Machine-learning estimates for known or invented materials

ML-r²SCAN+rVV10 run on Ir (111)/zircon-type HfSiO4 (101) interface (remark: this method failed a lab check) finished: work of separation = 1.19 J/m²